RuTe2 (ruthenium ditelluride) in Pnnm, no. 58, substitutional N on the Te site / ML-HSE06 (remark: further charges may be stable) / acceptor level (0/-1) below Ec: 0.5 eV
CaAg5Pd2 in Immm / ML-r²SCAN / rms electron group velocity at EF: 9 ×10⁵ m/s
Ta4AlC3 MAX phase / ML-r²SCAN / ratio of absorption cross-section to particle volume for a small sphere suspended in water at wavelengths of 700 to 1350 nm: 3.9 μm²/μm³
Cu2Ge in P6_3/mmc, no. 194, (10-10) surface plane / ML-r²SCAN / mean in-plane tensile surface stress: 2.4 N/m